Predictions of a model fitted to DFT for materials that may not exist (not first-principles results).

ML-DFT (r2SCAN) predicts that a dilute Ag solute in Ti [P63/mmc] has an E_sol relative to the pure solute element of 0.4 eV.